Fe2Sn15As19(111) surface (F-43m, No. 216) by ML-r²SCAN => surface energy 0.52 J m-2
MgNi2Zn3(10-13) surface (P6/mmm, No. 191) by ML-r²SCAN => surface energy 1.49 J m-2